# Neural-network predictions for known or invented materials

With ML-r2SCAN+U and HSE06, we obtain for FeSnF6 (P-1) an electronic dielectric constant of 2.17.
With ML-r2SCAN and r2SCAN+rVV10, we obtain for Mg2Bi2Se5 (P-3m1) an electronic dielectric constant of 10.3.